Neural-network predictions

Crystal & Space group & Case & Functional & Remark & Result \\
\hline
NiTbB$_4$ & I4/mmm & - & ML-GGA-PBEsol & - & resistivity at 300 K 35.3 μΩ cm \\
Sr2AuIn6 & R32 & - & ML-r2SCAN meta-GGA & - & bulk modulus 44.6 GPa \\
In$_7$LuSe$_{20}$ & Cm & - & ML-r2SCAN+rVV10 & - & mean electron effective mass 0.36 electron masses \\
BiZnSrF & P4/nmm & - & ML-r2SCAN meta-GGA & - & mean electron effective mass 0.185 electron masses \\
Pd & Fm-3m & dilute Ba solute & ML-r2SCAN meta-GGA & - & heat of solution from its element 0.56 eV \\
Ga$_7$InO$_{12}$ & P$\bar{1}$ & Cl substituting for O (Cl$_{O}$) & ML-HSE06 hybrid DFT & further charges may be stable & transition level above valence band (+1/0) 3.94 eV \\
C$_{10}$H$_{14}$Cd$_2$Cl$_4$CuN$_4$O$_8$ & P$\bar{1}$ & - & ML-r2SCAN+rVV10 & - & formation energy -0.63 eV per atom \\
ReVO$_6$(001) & P$\bar{4}$2$_1$m & - & ML-r2SCAN+rVV10 & - & surface energy 0.20 J/m² \\
Sn$_3$Ni$_2$Pb$_3$O$_{12}$ & P$\bar{1}$ & - & ML-r2SCAN+U & - & formation energy -1.53 eV per atom \\
Tb$_2$O$_7$S$_2$(100) & P4$_2$/ncm & - & ML-r2SCAN meta-GGA & 4f levels left out & ionization potential 6.82 eV \\
VCaSi$_2$O$_7$ & Cmcm & - & ML-r2SCAN+U and HSE06 & - & static dielectric constant 7.7 \\
In$_{0.75}$Al$_{0.25}$As$_{0.8125}$P$_{0.1875}$/Al$_{0.9375}$In$_{0.0625}$Sb heterostructure, strained to InP (001) & - & - & ML-HSE06+SOC & this method failed a lab check & hole barrier from the first layer into the second -0.69 eV \\
Al$_4$MgS$_7$ & Pmn2$_1$ & S antisite on the Al site (S$_{Al}$) & ML-r2SCAN with HSE06 band edges & further charges may be stable & transition level above valence band (0/-1) 1.67 eV \\
SrMn(BO3)2 & R-3 & at 300 K & ML-r2SCAN+U & - & isotopically pure lattice thermal conductivity 9.4 W/(m K) \\
V$_5$Se$_8$ & C2/m & - & ML-HSE06 hybrid DFT & - & predicted band gap 0.10 eV \\
MnTh$_3$Si$_5$ & P6/mmm & - & ML-r2SCAN meta-GGA & - & formation energy -0.66 eV per atom \\
AgZn–Ge (100) interface & - & - & ML-r2SCAN with HSE06 band edges & this method failed a lab check & electron barrier 0.65 eV \\
amorphous SiO$_2$/HfO$_2$ stack with an oxide layer whose cations are 50% germanium and 50% strontium & - & - & ML-r2SCAN meta-GGA & a learned potential made the glass; this method failed a lab check; the HfO2 is largely crystalline & threshold shift -0.633 V \\
AlAcSe$_3$ & Cmcm & - & ML-TASK & - & predicted band gap 2.88 eV \\
CsSr2As & R-3m & - & ML-r2SCAN+rVV10, from the Fermi surface & - & mean plasma frequency 1.59 eV \\
CsZnTiO$_4$·H$_2$O & P1 & - & ML-r2SCAN meta-GGA & - & shear modulus 13.0 GPa \\
(1 0 0) CeOs₂Ge₂ surface & P4/nmm, #129 & - & ML-RPBE & - & adsorption energy of N by RPBE -1.07 eV \\
TiSi (titanium monosilicide) & Pnma & Si vacancy hopping, path: the easiest & ML-r2SCAN on a learned potential's paths & - & migration barrier 0.77 eV \\
Ni(111) on TiO2-ended SrTiO3(001) (cubic perovskite structure) & - & - & ML-r2SCAN+rVV10 & this method failed a lab check & work of separation 1.59 J/m² \\
Te$_8$Pt(001) & I4/mmm & - & ML-r2SCAN meta-GGA & - & work function 4.65 eV \\
PbAlO(BiO3) & Pnma & at 300 K & ML-r2SCAN meta-GGA & - & isotopically pure lattice thermal conductivity 3.4 W/(m K) \\
germanium scandium magnesium oxide glass (Sc/(Ge+Sc+Mg) = 0.22, Mg/(Ge+Sc+Mg) = 0.2) & - & - & an ML model of a learned potential & - & density 3.65 g/cm³ \\
PbTi$_{0.5}$Zr$_{0.5}$O$_3$/BiLuO$_3$ heterostructure, strained to SrTiO$_3$ (001) & - & - & an ML model of a dielectric-dependent hybrid+SOC & this method failed a lab check & electron barrier from the first layer into the second 0.72 eV \\
AlSi3N5 & P21/m & - & ML-r2SCAN meta-GGA & - & mean electron effective mass 0.55 electron masses \\
RbNdTe₂ & R3̄m, #166 & - & ML-r2SCAN meta-GGA & - & formation energy -1.69 eV per atom \\
ML WSSe (S side down)/ZrSiS & - & - & ML-r2SCAN+rVV10 with HSE06 band edges & this method failed a lab check & electron barrier 0.88 eV \\
Ni3Au on amorphous HfO2 & - & - & ML-r2SCAN meta-GGA & a learned potential made the glass; this method failed a lab check & effective work function 4.43 eV \\